Machine-learning estimates, not calculations

AuSn4(001) covered by tungsten disilicide (001)
functional: ML-estimated r²SCAN+rVV10
ideal work of separation (W_sep): 1.54 J/m^2

BaCu2O2(100) covered by Hf3Si2(110)
functional: ML-estimated r²SCAN+rVV10
remark: this method failed a lab check: work of separation
ideal work of separation (W_sep): 2.99 J/m^2

praseodymium bromide (10-10) covered by niobium diboride (0001)
functional: ML-estimated r²SCAN+rVV10
remark: this method failed a lab check: work of separation
ideal work of separation (W_sep): 0.89 J/m^2

VRh3(100) covered by chrome carbide (001)
functional: ML-estimated r²SCAN+rVV10
ideal work of separation (W_sep): 5.84 J/m^2

calcium hydride (011) covered by antimony telluride (0001)
functional: ML-estimated r²SCAN+rVV10
ideal work of separation (W_sep): 0.34 J/m^2

iridium(111) covered by YZn(111)
functional: ML-estimated r²SCAN+rVV10
ideal work of separation (W_sep): 4.26 J/m^2

P4/mmm SrNb4O6(001) on P42/m PdS(001)
functional: ML-estimated r²SCAN+rVV10
remark: this method failed a lab check: work of separation
ideal work of separation (W_sep): 1.83 J/m^2

CsAgO(100) covered by thorium silicate (110)
functional: ML-estimated r²SCAN+rVV10
ideal work of separation (W_sep): 0.82 J/m^2

strontium oxide (100) covered by BiAlO3(11-20)
functional: ML-estimated r²SCAN+rVV10
ideal work of separation (W_sep): 1.23 J/m^2

ScPt3(110) covered by Ba2Nb5O9(001)
functional: ML-estimated r²SCAN+rVV10
ideal work of separation (W_sep): 2.04 J/m^2

Pm-3m SrHg(111) on Fm-3m Co2MnGe(100)
functional: ML-estimated r²SCAN+rVV10
ideal work of separation (W_sep): 2.44 J/m^2

lanthanum yttrium oxide (001) covered by orthorhombic strontium zirconate (001)
functional: ML-estimated r²SCAN+rVV10
ideal work of separation (W_sep): 2.7 J/m^2

Fm-3m ThN(111) on R-3m Sb2Te3(0001)
functional: ML-estimated r²SCAN+rVV10
remark: this method failed a lab check: work of separation
ideal work of separation (W_sep): 1.76 J/m^2

NbAu2(10-10) covered by TiTc(110)
functional: ML-estimated r²SCAN+rVV10
ideal work of separation (W_sep): 4.72 J/m^2

interface between antimony(0001) and silicon carbide (11−20) (4H structure)
functional: ML-estimated r²SCAN+rVV10
remark: this method failed its lab check
separation work: 0.88 J/m^2

zirconium silicate (110) covered by magnesium(10-11)
functional: ML-estimated r²SCAN+rVV10
remark: this method failed a lab check: work of separation
ideal work of separation (W_sep): 1.12 J/m^2